Estimated by a model fitted to DFT

- film of PtIn2 (111) on Ni (100): estimated r²SCAN+rVV10 interface separation energy 2.58 J/m²